Estimated by a model fitted to DFT

Diffusion of interstitial S in 4H-SiC [P63mc, no. 186] (singly positive) was studied in surrogate hybrid DFT (HSE06), where its migration barrier equals 1.91 eV.